# Approximate values from a learned model for real and hypothetical materials (not first-principles results)

I-42d AgInSe2(110) on Fm-3m Cs2ZrCl6(110) | ML-r2SCAN+rVV10 (remark: this method failed a lab check) | work of separation 0.21 J/m²